| Compound | Symmetry | Theory | Birefringence at 589 nm |
|---|---|---|---|
| NaSr3BiO6 | R-3c | ML-r2SCAN shifted to the HSE06 gap | 0.016 |
| As$_6$BaCa$_8$ | R-3 | ML-r2SCAN+rVV10 shifted to the HSE06 gap | 0.13 |
| Sr4MoRuO8 | Cmmm | ML-r2SCAN+U shifted to the HSE06 gap | 0.6 |
| Gd2Y2SiGeS10 | Pbam | ML-r2SCAN shifted to the HSE06 gap | 0.05 |
| Na2Co2MnO6 | C2/m | ML-r2SCAN shifted to the HSE06 gap | 0.4 |
| RbMnGeBr5 | Pbcn | ML-r2SCAN+U+rVV10 shifted to the HSE06 gap | 0.06 |
| Ra$_2$S$_6$Sb$_2$ | P2$_1$/c | ML-r2SCAN+rVV10 shifted to the HSE06 gap | 0.24 |
| CaMgZr2N4 | Cmcm | ML-r2SCAN shifted to the HSE06 gap | 0.3 |
| Na2Sc2TeSe4S | C2 | ML-r2SCAN+rVV10 shifted to the HSE06 gap | 1.2 |
| Mn$_2$O$_{12}$S$_3$ | I4/mmm | ML-r2SCAN+U shifted to the HSE06 gap | 0.16 |
| orthorhombic Rb2MoBr5At | No. 42 | ML-r2SCAN+U+rVV10 shifted to the HSE06 gap | 0.4 |
| B$_2$H$_2$In$_2$O$_{18}$P$_4$Rb$_2$ | P-1 | ML-r2SCAN shifted to the HSE06 gap | 0.017 |
| Ca$_2$EuO$_6$Pa | P2$_1$/c | ML-r2SCAN shifted to the HSE06 gap | 0.05 |
| C8Mg12F6N4O6S2Zn | P-1 | ML-r2SCAN+rVV10 shifted to the HSE06 gap | 0.3 |
| AlBeOs | Cc | ML-r2SCAN shifted to the HSE06 gap | 0.6 |
| Cs$_3$NaO$_8$Os$_2$ | C222$_1$ | ML-r2SCAN shifted to the HSE06 gap | 0.13 |